Values estimated by a neural network for possibly hypothetical materials (not simulated directly)

Q: What does ML-r2SCAN+D3 give for amorphous Te26Si9Se65 (remark: a learned potential made the glass)?
A: The predicted E_gap (excl. tail states) is 1.34 eV.

Task: estimate the ML-r2SCAN+rVV10 result for trigonal KCr2Se3 (P-3m1).
Answer: shear modulus μ 32.6 GPa

Q: What does ML-r2SCAN+rVV10 give for amorphous Ge23Te40S37 (remark: a learned potential made the glass)?
A: The energy of formation ΔEf is -0.11 eV per atom.

Q: What does ML-r2SCAN+rVV10 with HSE06 band edges give for V_Ga in cubic ordered GaSb0.25As0.75 (P-43m) (Δμ at the growth limit of lowest defect ΔHf) (remark: further charges may be stable)?
A: The formation energy with the Fermi level at midgap is 2.50 eV.